BiNi2S2 (P63/mmc)
functional: ML-hybrid DFT (HSE06)
predicted E_gap: 0.0 eV

Ce2Nb2CdNiRu4 (No. 6)
functional: ML-DFT (r2SCAN)
predicted E_gap: 0.0 eV